Machine-learning estimates (not calculations):

amorphous Ta49Ti34Zr17 oxide by ML-r2SCAN with HSE06's shift (remark: a learned potential made the glass; this method failed a lab check) -> estimated Tauc optical gap 4.33 eV